Surrogate-model predictions

R-3m SrSn2As2(0001) grown on I4/mmm NbPd3(101) by ML-r2SCAN+rVV10 → ideal work of separation (W_sep) 2.4 J m-2
P4/mmm MnPt(110) grown on I4/mcm CsN3(110) by ML-r2SCAN+rVV10 (remark: this method failed a lab check: work of separation) → ideal work of separation (W_sep) 0.2 J m-2
Cmcm SnSe(010) grown on P4/nmm NdSF(001) by ML-r2SCAN+rVV10 → ideal work of separation (W_sep) 0.4 J m-2
P-3m1 PdTe2(0001) on Pnma BaCu2Se2(101) by ML-r2SCAN+rVV10 (remark: this method failed a lab check: work of separation) → ideal work of separation (W_sep) 0.7 J m-2
Pa-3 MgTe2(100) grown on P4/mmm K2PtCl4(001) by ML-r2SCAN+rVV10 → ideal work of separation (W_sep) 0.2 J m-2
R3m NiS(11-20) grown on P4_12_12 SiO2(100) by ML-r2SCAN+rVV10 (remark: this method failed a lab check: work of separation) → ideal work of separation (W_sep) 1.3 J m-2
P4/mmm TiAl(001) grown on P4_2/mnm SnO2(110) by ML-r2SCAN+rVV10 (remark: this method failed a lab check: work of separation) → ideal work of separation (W_sep) 4 J m-2
Fm-3m NaH(100) grown on Pm-3m K3OI(100) by ML-r2SCAN+rVV10 → ideal work of separation (W_sep) 0.4 J m-2
P4_2/mmc PtS(101) grown on Fm-3m BaO(100) by ML-r2SCAN+rVV10 → ideal work of separation (W_sep) 0.5 J m-2
Pmmn Ag3Sn(001) on Fm-3m Rh(111) by ML-r2SCAN+rVV10 → ideal work of separation (W_sep) 3.1 J m-2
Fm-3m YP(100) grown on Pnma Sr2Ge(001) by ML-r2SCAN+rVV10 (remark: this method failed a lab check: work of separation) → ideal work of separation (W_sep) 0.8 J m-2
Pm-3m TiRe(110) grown on Pnma LaFeO3(100) by ML-r2SCAN+rVV10 (remark: this method failed a lab check: work of separation) → ideal work of separation (W_sep) 2.9 J m-2
P63/mmc Ti2AlN(0001) on P63/m Si3N4(0001) by ML-r2SCAN+rVV10 (remark: this method failed a lab check: work of separation) → ideal work of separation (W_sep) 4.4 J m-2
Pm-3m ThRh3(111) grown on Pn-3m Cu2O(111) by ML-r2SCAN+rVV10 (remark: this method failed a lab check: work of separation) → ideal work of separation (W_sep) 2.8 J m-2
P63/mmc Zn(0001) on I4/m Zr5Te4(100) by ML-r2SCAN+rVV10 → ideal work of separation (W_sep) 0.6 J m-2
Cr(110) on CaMoO4(112) (scheelite structure) by ML-r2SCAN+rVV10 (remark: this method failed a lab check: a work of adhesion's change between two substrates) → separation work 1.4 J m-2
Fm-3m Cu(100) grown on P6_3/mmc MnAs(10-10) by ML-r2SCAN+rVV10 → ideal work of separation (W_sep) 2 J m-2
Cmcm VB(010) grown on Pm-3m BaNbO3(111) by ML-r2SCAN+rVV10 → ideal work of separation (W_sep) 3.1 J m-2
Fm-3m Fe3Al(100) on Pna21 BiInO3(110) by ML-r2SCAN+rVV10 (remark: this method failed a lab check: work of separation) → ideal work of separation (W_sep) 1.9 J m-2
Pm-3m LaSn3(100) grown on Fm-3m BaTe(100) by ML-r2SCAN+rVV10 (remark: this method failed a lab check: work of separation) → ideal work of separation (W_sep) 1 J m-2
Fm-3m NiSi2(110) grown on P-3m1 HfTe2(0001) by ML-r2SCAN+rVV10 → ideal work of separation (W_sep) 0.4 J m-2
I4/mcm W5Si3(100) grown on Pnma Nb2C(100) by ML-r2SCAN+rVV10 → ideal work of separation (W_sep) 3.3 J m-2
P2_1/c MoO2(100) grown on Pm-3m LaMg(110) by ML-r2SCAN+rVV10 → ideal work of separation (W_sep) 2.5 J m-2
I4/mmm TiAl3(001) on Pm-3m Sc3InN(100) by ML-r2SCAN+rVV10 → ideal work of separation (W_sep) 2.7 J m-2
R-3m KTbS2(10-14) grown on P4_2/mnm SnO2(101) by ML-r2SCAN+rVV10 → ideal work of separation (W_sep) 0.8 J m-2
R-3m LiPb(11-20) on C2/m NbTe2(10-1) by ML-r2SCAN+rVV10 → ideal work of separation (W_sep) 0.5 J m-2
Pm-3m BaNbO3(100) grown on P2_1/m ZrTe3(001) by ML-r2SCAN+rVV10 → ideal work of separation (W_sep) 1.4 J m-2
Fd-3m Ca2Ta2O7(100) grown on I4_1/a SrMoO4(001) by ML-r2SCAN+rVV10 → ideal work of separation (W_sep) 1.2 J m-2
Fm-3m LaMg3(111) grown on R-3m B6O(0001) by ML-r2SCAN+rVV10 (remark: this method failed a lab check: work of separation) → ideal work of separation (W_sep) 3.8 J m-2
Pnma Cr3C2(100) on Fm-3m Al(100) by ML-r2SCAN+rVV10 → ideal work of separation (W_sep) 3.9 J m-2
Fd-3m HfMo2(110) grown on Cc Cu2SnS3(010) by ML-r2SCAN+rVV10 (remark: this method failed a lab check: work of separation) → ideal work of separation (W_sep) 3.6 J m-2
F-43m GaAs(110) grown on I4/mmm Sr2TiO4(001) by ML-r2SCAN+rVV10 → ideal work of separation (W_sep) 0.5 J m-2